Read every value below as a machine-learned estimate of what the stated method would give, not as a calculation or measurement. Some random noise has been added.

The ML-r2SCAN prediction for the energy of segregation (dopant at the optimal interface site minus dopant in the semiconductor) of a single Ta interstitial sitting between the copper diselenide film and the silicon(001) surface (remark: an idealized interface) is about -2.6 eV.
In ML-HSE06, the binding energy of the complex (positive = bound) for neutral defects associated with the Si_S–Si_S center in 2H-tungsten(IV) sulfide is about 0.6 eV.
Based on ML-HSE06, the binding energy of the complex for neutral pair from neutral constituents (> 0 is attractive) for a substitutional arsenic impurity at the silicon site neighboring oxygen at an interstitial site in zinc-blende Si₀.₅Ge₀.₅ (an ordered alloy) is estimated at 0.6 eV.
Turning to the iridium(001)/ruthenium diboride (110) stack with 1.4e15 O atoms per square centimetre between the layers (remark: this method has passed no lab check, and failed one on pairs that react), the ML-r2SCAN+rVV10 relaxed adhesion energy (work per area to split the interface, minimized over which surface keeps the impurity) amounts to 0.84 J m-2.
ML-HSE06 predicts the binding energy (positive if they attract) (between neutral defects) for Al on Ti's site next to Zn on Ti's site in rutile TiO2 (P42/mnm) to be -0.06 eV.
ML-r2SCAN | a single As atom replacing Si at the ZrPt₃/silicon(111) interface (remark: an idealized interface) | energy of segregation (dopant at the optimal interface site minus dopant in the semiconductor) | -1.0 eV
In ML-r2SCAN, the dopant segregation energy (best interface site relative to the semiconductor interior, negative if the interface is preferred) associated with substitutional Zn at the interface of titanium nitride (rock salt) on silicon(111) (remark: an idealized interface) is -2.3 eV.
The ML-HSE06 functional places the binding energy (positive if they attract) (between neutral defects) for a vacancy of B next to Na on B's site in BN (F-43m) at 1.9 eV.
This section concerns the Mn_i–Mn_i center in zinc blende ZnSe, whose pair binding energy (neutral defects, energy released on pairing) in ML-HSE06 is 2.32 eV.
ML-HSE06 puts the binding energy (positive if they attract) (between neutral defects) for Ge on Si's site next to interstitial Mn in diamond cubic Si (Fd-3m) at 0.8 eV.
We consider Bi occupying one Si site at the interface that silicon(001) forms with cadmium (remark: an idealized interface), for which the ML-r2SCAN best-site segregation energy (interface minus semiconductor interior) is about -1.8 eV.
The ML-HSE06 value of the association energy (energy released on pairing) for neutral pair from neutral constituents for substitutional indium on the silicon site paired with substitutional barium on the silicon site in zinc-blende Si0.5Ge0.5 (F-43m, cubic, an ordered alloy) is 0.4 eV.
ML-HSE06 binding energy (positive if they attract) (between neutral defects) for H on Sb's site next to Sr on Ga's site in zinc-blende GaSb (F-43m): about 2.51 eV.
Checked the ML-HSE06 binding energy (positive if they attract) (between neutral defects) for a F interstitial defect next to a Nb interstitial defect (F_i–Nb_i) in Ge and got 0.9 eV.
Applied to vanadium on Ge's site next to interstitial Co in zinc-blende SiGe (F-43m, an ordered alloy), ML-HSE06 gives the binding energy (neutral defects, > 0 is attractive) as about 1.3 eV.
Turning to tungsten trioxide (001) coated with gold(111), with F at 1/2 monolayer coverage at the boundary (remark: this method failed a lab check: a work of adhesion's change between two substrates), the ML-r2SCAN+rVV10 separation energy per unit area (after relaxation, impurity kept on the side that minimizes the energy) amounts to 1.07 J m-2.
Here the complex binding energy (neutral pair from neutral constituents, energy released on pairing) for V_Si–Y_Si in Si is given by ML-HSE06 as 3.52 eV.
